Approximate values from a learned model.

At the ML-r2SCAN level, the hydrogen–chlorine anti-site defect pair in C4H2Cl2O3 (P-1, #2) (charge: 0) shows a formation energy of a pair of neighbouring anti-site defects of 1.62 eV.

At the ML model of the study of adsorption in HSE06 (starting from r2SCAN's structures) level, the (0001) face of GaRuO3 (R32, #155) shows an E_ads of H2O (HSE06) of -1.09 eV.

At the ML-r2SCAN+rVV10 with HSE06 band edges level, monolayer PtTe2 on ZrTe2 (remark: this method failed a lab check) shows a ΦBn of 0.88 eV.

According to ML-r2SCAN+rVV10 with HSE06 band edges, a nickel-for-tin substitution in Zr3Sn2S8 (C2/m, #12) (in the growth regime where the defect forms most readily) (remark: further charges may be stable) has a formation energy (EF = Eg/2) of 1.01 eV.

According to ML-r2SCAN, CaTi2O5 (Pbam, #55) has a hole effective mass of 3.9 m0.

At the ML-HSE06 level, the (102) face of Ta17SbN30 (Amm2, #38) (from the bulk band edges) shows an ionization potential of 6.20 eV.

According to ML-r2SCAN, SrB4O7 (Pmn2_1, #31) (evaluated at temperature T = 300 K) has an isotopically pure κph of 13.5 W/(m K).

At the ML-r2SCAN level, Sn20.3Mg19.5O60.2 glass (remark: a learned potential made the glass) shows a static relative permittivity εr of 13.1.

At the ML-r2SCAN+rVV10 level, Fe3Al(110) [Fm-3m] deposited on ZnO(10-10) [P6_3mc] (remark: this method failed a lab check) shows a work of separation of 2.05 J/m².

At the ML-r2SCAN with HSE06 band edges level, a fluorine-for-oxygen substitution in Sr3WO6 (R-3, #148) (remark: further charges may be stable) shows a (+/0) CTL above the VBM of 3.77 eV.

At the ML-HSE06 level, a silver vacancy in Ag2SnTe2S (Cmc2_1, #36) (remark: further charges may be stable) shows a (0/−) CTL above the VBM of 0.06 eV.

According to ML-HSE06, LiCrO3 (R3c, #161) has a predicted energy band gap of 1.89 eV.